Surrogate-model predictions

## Lu(10-10) (P6₃/mmc) on ThIr₅(0001) (P6/mmm)
ML-estimated r2SCAN+rVV10 results
work of separation: 5.88 J/m²

## Be(0001) (P6₃/mmc) on YCu₅(0001) (P6/mmm)
ML-estimated r2SCAN+rVV10 results
work of separation: 3.38 J/m²

## LaRu₂(111) (Fd-3m) on LaZn₅(0001) (P6/mmm)
ML-estimated r2SCAN+rVV10 results
work of separation: 2.97 J/m²

## Fm-3m Ag(100) on Pm-3m BaNbO3(110)
ML-estimated r2SCAN+rVV10 results
work of separation: 1.03 J/m²

## Pm-3m HfRu(100) on Im-3m K(110)
ML-estimated r2SCAN+rVV10 results
work of separation: 1.15 J/m²

## Pm-3m VRh3(110) on Fm-3m MnSe(100)
ML-estimated r2SCAN+rVV10 results
remark: this method failed a lab check: work of separation
work of separation: 2.49 J/m²

## NiSi₂(110) (Fm-3m) on SrRuO₃(100) (Pnma)
ML-estimated r2SCAN+rVV10 results
work of separation: 2.84 J/m²

## Pd(111) (Fm-3m) on IrGe(001) (Pnma)
ML-estimated r2SCAN+rVV10 results
work of separation: 3.4 J/m²

## CoAl(110)/berlinite-structured AlPO₄(10−12)
ML-estimated r2SCAN+rVV10 results
remark: this method failed a lab check: a work of adhesion's change between two substrates
work of separation: 0.78 J/m²

## ZrRh₃(111) (Pm-3m) on HfMo₂(111) (Fd-3m)
ML-estimated r2SCAN+rVV10 results
work of separation: 5.41 J/m²

## Rh(111)/calcium hexaboride-structured LaB₆(111)
ML-estimated r2SCAN+rVV10 results
remark: this method has passed no lab check, and failed one on pairs that react
work of separation: 3.4 J/m²

## ZrTe₂(0001) (P-3m1) on NiB(111) (Cmcm)
ML-estimated r2SCAN+rVV10 results
work of separation: 0.57 J/m²

## Pd₄Se(100) (P-42₁c) on ScPt₃(110) (Pm-3m)
ML-estimated r2SCAN+rVV10 results
work of separation: 3.58 J/m²

## TaN(100) (Fm-3m) on CaSc₂O₄(100) (Pnma)
ML-estimated r2SCAN+rVV10 results
remark: this method failed a lab check: work of separation
work of separation: 1.45 J/m²

## Y₂C(0001) (R-3m) on ZrGe(110) (Pnma)
ML-estimated r2SCAN+rVV10 results
work of separation: 2.09 J/m²

## RuAl(110) (Pm-3m) on TmIn₃(110) (Pm-3m)
ML-estimated r2SCAN+rVV10 results
work of separation: 2.76 J/m²

## Zn(0001)/orthorhombic perovskite-structured YAlO₃(001)
ML-estimated r2SCAN+rVV10 results
remark: this method failed a lab check: a work of adhesion's change between two substrates
work of separation: 0.72 J/m²

## Sc(0001)/Pb-terminated tetragonal perovskite-structured PbTiO₃(100)
ML-estimated r2SCAN+rVV10 results
remark: this method failed a lab check: a work of adhesion's change between two substrates
work of separation: 1.9 J/m²

## MgAs₄(100) (P4₁2₁2) on K₂HgO₂(001) (I4/mmm)
ML-estimated r2SCAN+rVV10 results
work of separation: 0.49 J/m²

## NiAl(110) (Pm-3m) on SrSnO₃(001) (Pnma)
ML-estimated r2SCAN+rVV10 results
remark: this method failed a lab check: work of separation
work of separation: 2.15 J/m²

## Co(110) (Fm-3m) on Ir₂Si(001) (Pnma)
ML-estimated r2SCAN+rVV10 results
work of separation: 3.76 J/m²

## Zr₂Ni(101) (I4/mcm) on PtSb(10-11) (P6₃/mmc)
ML-estimated r2SCAN+rVV10 results
work of separation: 3.81 J/m²

## Sr₂NI(10-11) (R-3m) on ZnSiN₂(100) (Pna2₁)
ML-estimated r2SCAN+rVV10 results
work of separation: 0.94 J/m²

## TaN(11-20) (P-6m2) on ZnF₂(100) (P4₂/mnm)
ML-estimated r2SCAN+rVV10 results
remark: this method failed a lab check: work of separation
work of separation: 2.03 J/m²